According to ML-DFT (r2SCAN), the (010) surface of Nb3B3C (Cmcm) has an adsorption energy of H by r2SCAN of -0.8 eV.